# Neural-network predictions for possibly hypothetical materials

Within ML-r2SCAN, one boron and one sodium atom with their lattice sites swapped in sodium tetracyanoborate (NaBC<sub>4</sub>N<sub>4</sub>) (P-43m) (charge: 0) is found to have an antisite pair formation energy (nearby sites) of 6.26 eV.
Within ML-r2SCAN, Ru and Zr on each other's sites in Zr3Ru3C (Fd-3m) (charge: 0) is found to have an antisite pair formation energy (nearby sites) of 2.68 eV.
One molybdenum and one platinum atom with their lattice sites swapped in Mo-Pt compound MoPt<sub>2</sub> (Immm) (charge: 0) was studied in ML-r2SCAN, where its antisite pair formation energy (nearby sites) equals 1.41 eV.
One titanium and one strontium atom with their lattice sites swapped in Sr<sub>4</sub>ScTi<sub>3</sub>O<sub>12</sub> (strontium scandium titanium oxide) (Im-3m) (charge: 0) was studied in ML-r2SCAN, where its antisite pair formation energy (nearby sites) equals 4.11 eV.
Within ML-r2SCAN, one calcium and one indium atom with their lattice sites swapped in CaInSnO<sub>6</sub> (calcium indium tin oxide) (P-31c) (charge: 0) is found to have an antisite pair formation energy (nearby sites) of 0.56 eV.
Within ML-r2SCAN, one ruthenium and one titanium atom with their lattice sites swapped in Ti-Ru compound Ti<sub>3</sub>Ru (I-4) (charge: 0) is found to have an antisite pair formation energy (nearby sites) of 1.02 eV.
Within ML-r²SCAN+rVV10, one bismuth and one arsenic atom with their lattice sites swapped in Ba<sub>6</sub>BiAs<sub>2</sub>P (P2<sub>1</sub>/c) (charge: 0) is found to have an antisite pair formation energy (nearby sites) of 0.24 eV.
One carbon and one nitrogen atom with their lattice sites swapped in C<sub>15</sub>H<sub>13</sub>IN<sub>2</sub>OS (P-1) (charge: 0) was studied in ML-r2SCAN, where its antisite pair formation energy (nearby sites) equals 1.30 eV.